Surrogate-model predictions

At the estimated DFT-HSE06 level, a defect pair of Fe substituting for Ga and Ti substituting for Ga (FeGa–TiGa) in monoclinic Ga2O3 shows a binding energy (positive if they attract) (Fermi level at the conduction band's bottom) of 0.04 eV. According to ML-predicted DFT-r2SCAN, Al migration by the vacancy mechanism in ZrO2 in P42/nmc (tetragonal, on Zr's site, paired with a vacancy of Zr, charge -5) has a migration barrier of 2.59 eV. At the estimated DFT-HSE06 level, a defect pair of Ge substituting for Al and a Li interstitial (Ge_Al–Li_i) in α-Al2O3 in R-3c shows a binding energy (positive if they attract) (between neutral defects) of 3.67 eV. According to ML-estimated DFT-HSE06, a defect pair of C substituting for O and a K interstitial (C_O–K_i) in monoclinic HfO2 in P2_1/c (remark: shallow levels aren't counted) has a transition level above valence band (+4/+2) of 2.61 eV.